| crystal | symmetry | case | method | remark | result |
|---|---|---|---|---|---|
| Se44Ge32Te15Si9 glass | - | - | ML-r2SCAN+D3 | a learned potential made the glass | formation energy -0.15 eV/atom |
| In0.1875Al0.125Ga0.6875As0.5P0.5–Al0.4375In0.5625P heterointerface, pseudomorphic on GaAs(001) | - | - | ML-HSE06+SOC | this method failed a lab check | electron barrier from the first layer into the second -0.01 eV |
| ErH2 on a Si(001) substrate | - | - | ML-r2SCAN with HSE06 band edges | this method failed a lab check; 4f levels left out | electron barrier 0.07 eV |
| KTaO3/BiLuO3 on SrTiO3(001) | - | - | an ML model of a dielectric-dependent hybrid+SOC | this method failed a lab check | electron barrier from the first layer into the second 1.04 eV |
| Cs4H2ClF | Imma, #74 | - | ML-HSE | - | estimated band gap 4.20 eV |
| Cs2PtMn2O6 | C2/m, #12 | - | ML-r²SCAN | - | hole mass 4.3 m_e |
| PbTiO3–Pb0.5Sr0.5SnO3 heterointerface, pseudomorphic on AgNbO3(001) | - | - | an ML model of a dielectric-dependent hybrid+SOC | this method failed a lab check | hole barrier from the first layer into the second 0.52 eV |
| Ir(001) deposited on fluorite-structured CaF2(111) | - | - | ML-r2SCAN+rVV10 with HSE06 band edges | - | electron barrier 4.60 eV |
| hexagonal SrCuAs(0001) on rhombohedral RbLuS2(10-11), lattice match 3 | - | - | ML-r2SCAN+rVV10 with HSE06 band edges | - | valence offset (film less substrate) 3.33 eV |
| KGeSb (101) surface | Pnma, #62 | - | ML-r²SCAN | - | surface energy 0.19 J/m² |
| ordered BaHf0.5Zr0.5N2 | P4mm, #99 | - | ML-HSE | - | electronic permittivity 6.20 |
| Mg4Mn3Cu2O12 | C2 | - | ML-r²SCAN | - | bulk modulus 157 GPa |
| RaMn(PO4)2 | C2/m | O migration by the vacancy mechanism, charge: -2, path: the easiest | ML-r2SCAN on a learned potential's paths | - | migration barrier 0.91 eV |
| Fe2Mo2Al | R-3m | (0001) surface | ML-RPBE | - | adsorption energy of CO by RPBE -1.62 eV |
| amorphous Zr13Sb10S77 | - | - | ML-r2SCAN+rVV10 | a learned potential made the glass | formation energy -0.42 eV/atom |
| Ru5Fe (010) surface | Amm2, #38 | - | ML-r²SCAN | - | work function 4.75 eV |